Estimates for ideal, clean interfaces

At the ML-predicted r2SCAN+rVV10 level, the δ-NbN (100)/hexagonal AuSn (10-11) interface shows a work of separation of 1.56 J/m².

According to ML-predicted r2SCAN+rVV10, the cubic CsPbBr3 (100)/cubic Si (100) interface has a work of separation of 0.9 J/m².

According to ML-predicted r2SCAN+rVV10, the orthorhombic Ag3Sn (001)/hexagonal Al5C3N (0001) interface (remark: this method failed a lab check: work of separation) has a work of separation of 0.83 J/m².

According to ML-predicted r2SCAN+rVV10, the cubic CdSe (110)/tetragonal KrF2 (101) interface has a work of separation of 0.32 J/m².

According to ML-predicted r2SCAN+rVV10, I4/mcm W5Si3(101) on Fm-3m MnS(100) (remark: this method failed a lab check: work of separation) has a work of separation of 1.85 J/m².

According to ML-predicted r2SCAN+rVV10, the SrO (001)–Zr (0001) interface (remark: this method failed a lab check: a work of adhesion's change between two substrates) has a work of separation of 1.43 J/m².

At the ML-predicted r2SCAN+rVV10 level, the cubic K2SiF6 (110)/rhombohedral Ba3As2O8 (01-12) interface shows a work of separation of 0.78 J/m².

According to ML-predicted r2SCAN+rVV10, the cubic YB12 (100)/tetragonal Sr4P2O (001) interface (remark: this method failed a lab check: work of separation) has a work of separation of 1.23 J/m².